# Surrogate-model predictions for materials that may not exist

crystal & method & remark & estimated Tauc gap [eV] \\
\hline
amorphous Zr43Al38Hf19 oxynitride with 50% N & ML-r2SCAN with HSE06's shift & a learned potential made the glass; this method failed a lab check & 3.34 \\
amorphous Si93B7 oxynitride with 82% N & ML-r2SCAN with HSE06's shift & a learned potential made the glass; this method failed a lab check & 4.62 \\